Task: estimate the ML-HSE06 with spin–orbit coupling result for the Cd0.625Zn0.375Se/Zn0.125Mg0.875S0.375Se0.625 heterojunction, coherently strained to (001)-oriented ZnTe (remark: this method failed a lab check).
Answer: electron barrier from the first layer into the second 0.99 eV

Q: What does ML-HSE06 with spin–orbit coupling give for the Ga0.9375Al0.0625N/Zn0.75Mg0.25O heterojunction, coherently strained to (0001)-oriented GaN (remark: this method failed a lab check)?
A: The electron barrier from the first layer into the second is -0.11 eV.

Task: estimate the ML-HSE06 with spin–orbit coupling result for the Si0.6875Ge0.25Sn0.0625/Ge heterojunction, coherently strained to (110)-oriented Ge (remark: this method failed a lab check).
Answer: electron barrier from the first layer into the second 0.22 eV

Task: estimate the ML-HSE06 with spin–orbit coupling result for the Zn0.75Cd0.25S0.8125Se0.1875/In0.6875Ga0.3125As0.3125P0.6875 heterojunction, coherently strained to (110)-oriented GaAs (remark: this method failed a lab check).
Answer: electron barrier from the first layer into the second -0.04 eV